Machine-learning estimates, not calculations

LiF(001) (rock salt structure)/Ca(111) interface by ML-estimated r2SCAN+rVV10 (remark: this method failed a lab check: a work of adhesion's change between two substrates) → interfacial cleavage energy 0.25 J/m2
L12 VIr3(111) with a rhombohedral Bi(0001) overlayer by ML-estimated r2SCAN+rVV10 → work of separation (WoS) 1.62 J/m2
zinc-blende ZnTe(111)B with an orthorhombic MgB4(100) overlayer by ML-estimated r2SCAN+rVV10 → work of separation (WoS) 0.81 J/m2
trirutile MgSb2O6(100) with a cubic YSe(100) overlayer by ML-estimated r2SCAN+rVV10 (remark: this method failed a lab check: work of separation) → work of separation (WoS) 2.93 J/m2
rhombohedral Sr2NBr(10-14) with a cubic SrTiO3(110) overlayer by ML-estimated r2SCAN+rVV10 → work of separation (WoS) 0.67 J/m2
hexagonal Nb2AlC(0001) with an orthorhombic CaTi2O4(021) overlayer by ML-estimated r2SCAN+rVV10 → work of separation (WoS) 3.62 J/m2
tetragonal MoSi2(110) with a hexagonal FeSn(0001) overlayer by ML-estimated r2SCAN+rVV10 → work of separation (WoS) 3.78 J/m2
rock-salt LiH(100) with a trigonal CaMg2Bi2(0001) overlayer by ML-estimated r2SCAN+rVV10 → work of separation (WoS) 0.47 J/m2